At the ML-r²SCAN level, Zr3Ir2Sn3 [P-62m, No. 189] shows a predicted VBM–CBM gap of 0.00 eV.

At the ML-r²SCAN level, Ba3Nd2Te3O18 [R3c, No. 161] (remark: 4f levels left out) shows a predicted VBM–CBM gap of 2.38 eV.

At the ML-r²SCAN level, K4CaGa12In12 [I-43m, No. 217] shows a predicted VBM–CBM gap of 0.00 eV.

According to ML-r²SCAN, Ti3Mn5Nb2In5Sn7 [Cm, No. 8] has a predicted VBM–CBM gap of 0.00 eV.

According to ML-r²SCAN, RhIrCu2 [Cm, No. 8] has a predicted VBM–CBM gap of 0.00 eV.

According to ML-r²SCAN, RbSr7Zr8O24 [Pm-3m, No. 221] has a predicted VBM–CBM gap of 0.00 eV.

At the ML-r²SCAN level, Nd12YMg45 [R3m] (remark: 4f levels left out) shows a predicted VBM–CBM gap of 0.00 eV.

At the ML-r²SCAN level, Sb2Si2O7 [C2/m, No. 12] shows a predicted VBM–CBM gap of 2.69 eV.